Estimates, from a fitted model

# ML-estimated high-frequency dielectric constant; ML-estimated fundamental gap [eV]
Be0.25Pd0.75Se2O5: 3.97 2.25
Mg0.9Ni0.1O [Fm-3m]: 3.11 4.97
Sm3Sc3P2O12: 3.85 4.62
ZnS0.96O0.04: 5.1 3.43
RbFe(SO4)2: 2.94 2.57
C6Br6: 3.60 3.58
Sr3B2As4: 7.2 1.45
Mg0.85Fe0.15O [Fm-3m]: 3.25 3.55
Br3I: 5.4 1.80
Mn2Fe12Co2O22: 5.8 1.48
Sr0.5Ca0.5Te: 5.6 3.53
Y0.56Ga0.44N: 5.9 2.99
DyAgO2: 4.51 3.51
Pb1.83Zn0.1Nb1.9O6.39: 5.8 3.35
Fe0.81Cu0.19Cr2S4: 12.2 0.88
Al0.7In0.3N: 4.68 3.69
Sn0.89TePb0.11 [Fm-3m]: 45.4 0.13
RbSi3: 9.9 1.28
Al6Cr2CdS13: 6.3 2.12
Cd3N2 (cadmium nitride): 10.4 0.41
CuI0.99Cl0.01: 4.84 3.03
Ba2TcO4 [I4/mmm]: 5.5 1.27
HfTe0.33S0.67O5 [P21/m]: 3.05 4.47
In2GaS4 [Fd-3m]: 6.9 1.59
monoclinic La2MnZnO6: 5.4 2.01
Cs4MgS2O9: 2.57 6.98
Sr11C10O31: 2.72 6.54
K3LaBr6: 2.77 5.19
PbAu2O4: 7.1 1.73
K7Nd2IBr12: 2.84 4.71
Ca2I5Rb: 3.19 4.91
EuGeF6: 2.00 4.12